Surrogate-model predictions

Calculations on Pm-3m Fe4N(100) on Cmcm InPO4(011) with ML-r2SCAN+rVV10 (remark: this method failed a lab check: work of separation) yield a separation work of 2.27 J/m2. Calculations on Pm-3m LuPd(110) on Pm-3m SmRh(100) with ML-r2SCAN+rVV10 yield a separation work of 3.43 J/m2. With ML-r2SCAN+rVV10, we obtain for P63mc MgTe(11-20) on Pnma SrH2(100) a separation work of 0.67 J/m2. Calculations on P63/mcm Zr5Ge3(0001) on R-3c Al2O3(0001) with ML-r2SCAN+rVV10 (remark: this method failed a lab check: work of separation) yield a separation work of 2.6 J/m2. With ML-r2SCAN+rVV10, we obtain for a Cmcm NiB(111)/Pm3̄m LaZn(110) junction a separation work of 2.95 J/m2. With ML-r2SCAN+rVV10, we obtain for Fm-3m Au(110) on Pmn21 Cu2CdGeS4(010) (remark: this method failed a lab check: work of separation) a separation work of 0.95 J/m2. Calculations on an Im3̄m W(110)/P2₁/m Ir₄Si₅(001) junction with ML-r2SCAN+rVV10 yield a separation work of 4.35 J/m2. Calculations on a Pm3̄m TbZn(100)/Cmcm ZrSi₂(001) junction with ML-r2SCAN+rVV10 yield a separation work of 2.89 J/m2. With ML-r2SCAN+rVV10, we obtain for a P3̄m1 NiTe₂(0001)/Im3̄m K(110) junction a separation work of 0.79 J/m2. With ML-r2SCAN+rVV10, we obtain for the Ru(0001)/YSi(010) interface (remark: this method has passed no lab check, and failed one on pairs that react) an ideal work of separation (W_sep) of 3.01 J/m2. With ML-r2SCAN+rVV10, we obtain for P63/mmc AuSn(10-10) on P42/mnm TiO2(100) (remark: this method failed a lab check: work of separation) a separation work of 0.49 J/m2. Calculations on a R3̄m B₁₃C₂(011̄2)/P6/mmm YCu₅(0001) junction with ML-r2SCAN+rVV10 yield a separation work of 4.05 J/m2. With ML-r2SCAN+rVV10, we obtain for a Pm3̄m LuMg(100)/Fm3̄m HfB₁₂(100) junction a separation work of 4.55 J/m2. Calculations on P63/mmc CaIn2P2(10-10) on Pm-3m RbAu(110) with ML-r2SCAN+rVV10 yield a separation work of 0.69 J/m2. Calculations on a P4̄m2 InGaP₂(100) [zincblende (110)]/Pnma BaCu₂Se₂(100) junction with ML-r2SCAN+rVV10 yield a separation work of 1.03 J/m2. With ML-r2SCAN+rVV10, we obtain for a P6₂22 NbGe₂(101̄1)/Cmcm ZrSi₂(010) junction a separation work of 3.18 J/m2. Calculations on the Be(0001)/ZnF₂(100) interface with ML-r2SCAN+rVV10 (remark: this method has passed no lab check, and failed one on pairs that react) yield an ideal work of separation (W_sep) of 1.34 J/m2. With ML-r2SCAN+rVV10, we obtain for a Pm3̄m TbMg(100)/P4₃2₁2 SiO₂(101) junction (remark: this method failed a lab check: work of separation) a separation work of 3.16 J/m2. Calculations on the Be(0001)/Li₂SiO₃(100) interface with ML-r2SCAN+rVV10 (remark: this method failed a lab check: a work of adhesion's change between two substrates) yield an ideal work of separation (W_sep) of 0.46 J/m2. Calculations on a P6₃/mmc Ru(0001)/P4̄m2 AlGaAs₂(001) [zincblende (100)] junction with ML-r2SCAN+rVV10 (remark: this method failed a lab check: work of separation) yield a separation work of 2.36 J/m2. With ML-r2SCAN+rVV10, we obtain for a Pnnm NiSb₂(010)/I4/mcm Zr₂Ni(101) junction a separation work of 2.97 J/m2. With ML-r2SCAN+rVV10, we obtain for a Pm3̄m LuMg(100)/I4̄2d ZnSnAs₂(100) junction (remark: this method failed a lab check: work of separation) a separation work of 2.9 J/m2. With ML-r2SCAN+rVV10, we obtain for the Pt(001)/ScB₂(101̄1) interface (remark: this method has passed no lab check, and failed one on pairs that react) an ideal work of separation (W_sep) of 4.6 J/m2. With ML-r2SCAN+rVV10, we obtain for a Pm3̄m MgAg(110)/C2/m TaAs₂(201̄) junction a separation work of 2.01 J/m2. Calculations on P63mc ZnS(0001)A on P-3m1 CaI2(0001) with ML-r2SCAN+rVV10 yield a separation work of 0.17 J/m2. With ML-r2SCAN+rVV10, we obtain for a P3̄m1 ZrTe₂(0001)/Pm3̄m CsCl(110) junction (remark: this method failed a lab check: work of separation) a separation work of 0.23 J/m2. With ML-r2SCAN+rVV10, we obtain for a Pm3̄m PrHg(100)/P3̄m1 Nd₂O₃(0001) junction (remark: this method failed a lab check: work of separation) a separation work of 1.23 J/m2. With ML-r2SCAN+rVV10, we obtain for a Fm3̄m Pt(100)/Fm3̄m ThN(111) junction a separation work of 5.72 J/m2. Calculations on Fd-3m YRh2(110) on P6/mmm TaB2(10-11) with ML-r2SCAN+rVV10 yield a separation work of 3.62 J/m2. Calculations on a Fd3̄m YPt₂(110)/Fd3̄m TiW(110) [bcc (110)] junction with ML-r2SCAN+rVV10 yield a separation work of 4.25 J/m2. With ML-r2SCAN+rVV10, we obtain for a Pm3̄m HoRh(110)/Pm3̄m KZnF₃(110) junction (remark: this method failed a lab check: work of separation) a separation work of 1.7 J/m2. Calculations on Zn(0001) on TaSi2(11−21) (C40 structure) with ML-r2SCAN+rVV10 (remark: this method has passed no lab check, and failed one on pairs that react) yield an ideal work of separation (W_sep) of 2.16 J/m2.